Surrogate-model predictions

m-ZrO2, complex of Sn replacing Zr and a vanadium interstitial defect by ML-HSE => binding energy of the complex (isolated defects minus complex) for Sn_Zr^0 + vanadium_i^1+ → (Sn_Zr-vanadium_i)^1+ 0.38 eV
α-quartz SiO2, Sc at a site normally held by Si directly beside substitutional Sc on the Si site by ML-predicted HSE06 => binding energy of the complex formed via Sc_Si(0) + Sc_Si(+1) → Sc_Si–Sc_Si(+1) 1.4 eV
wurtzite GaN [P63mc], C substituting for N next to an extra Na atom between lattice sites by ML-HSE06 => binding energy (positive if they attract) (C_N(-1) + Na_i(+1) → C_N–Na_i(0)) 0.65 eV
diamond cubic Si, Ag on Si's site next to Te on Si's site by estimated HSE06 => binding energy (positive if they attract) (Ag_Si(-1) + Te_Si(0) → Ag_Si–Te_Si(-1)) 2.16 eV
beta-Ga2O3, P-on-Ga substitution paired with C at a site normally held by Ga at nearest-neighbour distance by estimated HSE06 => binding energy (positive if they attract) (between neutral defects) 1.31 eV
wurtzite ZnO, titanium atom occupying a zinc site beside sulfur in place of one oxygen atom by ML-HSE06 => binding energy of the pair in charge state +2 -0.16 eV
4H-SiC, N_C-Co_i pair by ML-predicted HSE06 => Fermi-level-dependent binding energy at mid-gap -0.52 eV
β-Si3N4, O interstitial beside Fe at a Si site by ML-predicted HSE06 => complex binding energy for total charge -1 0.57 eV
2H-WS2 [P63/mmc], Cu atom occupying a W site paired with Mo at a W site by estimated HSE06 => binding energy of the neutral pair -0.01 eV
zinc-blende SiGe, complex of a single Cr interstitial and Ba at a site normally held by Si at nearest-neighbour separation, an ordered alloy by ML-predicted HSE06 => binding energy, neutral complex from neutral partners 1.44 eV
anatase TiO2, single Al atom replacing Ti adjacent to Ge on the Ti sublattice by ML-estimated HSE06 => binding energy (positive if they attract) (Al_Ti(0) + Ge_Ti(0) → Al_Ti–Ge_Ti(0)) 0.12 eV
bixbyite Y2O3, Zn_Y substitution beside indium replacing an yttrium atom by ML-estimated HSE06 => binding energy (positive if they attract) (between neutral defects) 0.28 eV
monoclinic HfO2, Fe interstitial in the first coordination shell of the Si_Hf substitutional defect by surrogate HSE06 => neutral complex dissociation energy 1.25 eV
bixbyite Sc2O3, S at a site normally held by O as a nearest neighbour of a single Al atom replacing Sc by surrogate HSE06 => E_B (neutral) 0.96 eV
zinc-blende ZnSe, nearest-neighbor pair of tantalum at a zinc site and beryllium on the zinc site by ML-HSE06 => fixed-charge binding energy for Be_Zn(0) + Ta_Zn(+1) → Be_Zn–Ta_Zn(+1) 0.12 eV
α-Al2O3, nearest-neighbor pair of lithium in place of one aluminum atom and a lanthanum atom occupying an aluminum site by ML-HSE06 => binding energy (positive if they attract) (La_Al(+1) + Li_Al(+1) → La_Al–Li_Al(+2)) 1.13 eV
zinc-blende InP [F-43m], substitutional Hf on the In sublattice next to a vacant In site by ML-predicted HSE06 => equilibrium binding energy at the valence band's top 0.15 eV
hafnon, HfSiO4, single Se atom replacing O adjacent to an extra Hf atom between lattice sites by ML-estimated HSE06 => equilibrium binding energy at the valence band's top -2.85 eV
2H-MoS2 [P63/mmc], Si_Mo substitutional defect next to Li substituting for Mo by surrogate HSE06 => neutral binding energy 1.04 eV
rutile SnO2, In at a Sn site next to Si on the Sn site by ML-estimated HSE06 => binding energy (attraction positive) for In_Sn(0) + Si_Sn(+1) → In_Sn–Si_Sn(+1) 0.64 eV
α-SnO [P4/nmm], nearest-neighbor pair of Nb substituting for Sn and As in place of one Sn atom by estimated HSE06 => binding energy of the +2 complex -0.12 eV
zinc-blende BAs, Ca_B-Ti_B complex by ML-HSE06 => binding energy in the neutral charge state 1.2 eV
h-BN [P63/mmc], Ge on B's site next to Zr on B's site by surrogate HSE06 => energy released by the reaction Ge_B(-1) + Zr_B(-1) → Ge_B–Zr_B(-2) 0.46 eV
zircon, ZrSiO4, first-neighbour pair formed by the Ni_i defect and the Te-on-O substitution by estimated HSE06 => complex binding energy, Te_O(0) + Ni_i(+2) → Te_O–Ni_i(+2) 0.81 eV
diamond-cubic Ge [Fd-3m], first-neighbour pair formed by the K_Ge substitutional defect and one Si atom in place of a host Ge atom by ML-HSE06 => complex binding energy for total charge -2 0.19 eV
bixbyite In2O3, Y on In's site next to interstitial Na by ML-estimated HSE06 => charge-neutral pair binding energy 0.02 eV
diamond, S_C-Sb_C pair by ML-estimated HSE06 => binding energy (positive if they attract) (S_C(+2) + Sb_C(+1) → S_C–Sb_C(+3)) -3.34 eV
Cu2O [Pn-3m], nearest-neighbor pair of Y substituting for Cu and an Al atom occupying a Cu site by ML-predicted HSE06 => binding energy at E_F = mid-gap -0.23 eV
zinc-blende GaAs, complex of Al at a Ga site and a Ga vacancy by ML-estimated HSE06 => binding energy (positive if they attract) (Al_Ga(0) + v_Ga(0) → Al_Ga–v_Ga(0)) 0.03 eV
rutile GeO2, nearest-neighbor pair of a vacant germanium site and sulfur in place of one oxygen atom by ML-predicted HSE06 => binding energy of the -4 complex 1.4 eV
tetragonal SrTiO3, complex of Ca substituting for Ti and an extra Cr atom between lattice sites at nearest-neighbour separation by estimated HSE06 => binding energy (attraction positive) for Ca_Ti(-2) + Cr_i(+1) → Ca_Ti–Cr_i(-1) 0.28 eV
InGaZnO4 [P2/m], complex of Sb at a site normally held by Zn and an extra N atom between lattice sites at nearest-neighbour separation, an ordered alloy by ML-estimated HSE06 => binding energy (positive if they attract) (Sb_Zn(+3) + N_i(+1) → Sb_Zn–N_i(+4)) -1.09 eV